ML-r2SCAN and HSE06 gives As₂CuO₈Sr₂ (I4̄m2, No. 119) an electronic permittivity of 2.9.
ML-r2SCAN and r2SCAN+rVV10 predicts that Cs2TlSb7 (P-1) has an electronic permittivity of 9.